Sc6V9Ga29Ir14 [P-3m1, #164] / ML-r²SCAN / imaginary part of the interband dielectric function at 1.5 eV: 25.2
MoCo4Al [R3m, #160] / ML-r²SCAN / imaginary part of the interband dielectric function at 1.5 eV: 36.0
Sm2Co7B3 [P6/mmm, #191] / ML-r²SCAN / imaginary part of the interband dielectric function at 1.5 eV: 31.4
Rh2Sn5 [C2/c, #15] / ML-r²SCAN / imaginary part of the interband dielectric function at 1.5 eV: 27.2